Machine-learning estimates, not calculations

| Compound | Case | Method | Energy released by the reaction Mn_Ga(0) + Mn_Ga(0) → Mn_Ga–Mn_Ga(0) [eV] |
|---|---|---|---|
| α-GaN | Mn occupying one Ga site adjacent to Mn substituting for Ga | ML-predicted HSE06 | 0.56 |